A fitted model's guesses for materials that may not exist (not first-principles results).

At the ML-r2SCAN+rVV10 level, the Ca$_2$N–1L PbI$_2$ interface shows an unrelaxed work of adhesion of 2.64 J m⁻².
According to ML-r2SCAN+rVV10, glassy Ga$_{0.04}$As$_{0.35}$Sb$_{0.2}$Se$_{0.41}$ (remark: a learned potential made the glass) has a density ρ of 4.98 g/cm³.
According to ML-r2SCAN, the (001) surface of AcZr$_2$Pt$_3$SnGeBi [C222$_1$] has a surface formation energy of 1.39 J m⁻².
According to ML-r2SCAN, TiNi$_2$Ga on an AlGaN$_2$(10$\bar{1}$0) substrate has a specific interfacial energy of 1.02 J m⁻².